Neural-network predictions for real and hypothetical materials:

Calculations on Si0.3125Ge0.6875/Zn0.9375Mg0.0625S0.3125Se0.6875 on Si(001) with ML-HSE06 + SOC (remark: this method failed a lab check) yield a hole barrier from the first layer into the second of 1.46 eV.

With ML-r²SCAN, we obtain for SrAgCa2 [P4/mmm] an energy of formation of -0.12 eV/atom.

With ML-HSE, we obtain for W on the Nb site in Ca2LaNbO6 [No. 7] (remark: further charges may be stable) a transition level above valence band (+1/0) of 3.91 eV.

Calculations on ScHfCP [No. 186] with ML-r²SCAN+rVV10 yield a shear modulus of 109 GPa.

Calculations on the (01-12) surface of Hf7Pd4Ru7 [P-3m1] with ML-r²SCAN+rVV10 yield a surface energy of 2.46 J/m2.

Calculations on the (112) face of Ba3Ag9In2 [No. 71] with ML-RPBE yield an adsorption energy of S by RPBE of -1.44 eV.

With ML-HSE, we obtain for PbY4O7 [No. 15] an energy of formation of -3.21 eV/atom.

Calculations on a native Si interstitial in Ag2SiTe3 [No. 9] with ML-HSE (remark: further charges may be stable) yield a transition level above valence band (0/-1) of 0.83 eV.

Calculations on P on N's site in C3H9Br2N [P21/c] with ML-r²SCAN with HSE06 band edges (remark: further charges may be stable) yield a transition level above valence band (+1/0) of 1.60 eV.

With ML-r²SCAN+rVV10 with HSE06 band edges, we obtain for BN(0001) [P63/mmc] on a BaTiO3(100) [Amm2] substrate a valence offset (film less substrate) of 0.73 eV.

Calculations on an InGaAs (In content 81.25%)/In0.6875Ga0.3125As0.5625P0.4375 heterostructure on Ga0.5Al0.5As(110) with ML-HSE06 + SOC (remark: this method failed a lab check) yield a hole barrier from the first layer into the second of 0.30 eV.

With ML-r²SCAN with HSE06 band edges, we obtain for Nb on the Al site in Cu2GaAlO4 [No. 113] (remark: further charges may be stable) a transition level above valence band (0/-1) of 2.56 eV.

With ML-r²SCAN with HSE06 band edges, we obtain for YZn12/AlGaN2(10-10) (remark: this method failed a lab check) an electron barrier of 1.97 eV.

Calculations on Cu(001) on TiSi2(111) (C49 structure) with ML-r²SCAN+rVV10 (remark: this method failed a lab check) yield a work of separation of 2.85 J/m².

With an ML model of the study of adsorption in HSE06+D4 (starting from r²SCAN's structures), we obtain for the (110) face of CsPdPu2S4 [No. 63] an adsorption energy of H by HSE06+D4 of -0.29 eV.

Calculations on Sr2MnSbGe5 [No. 44] with ML-HSE yield a predicted band gap of 0.00 eV.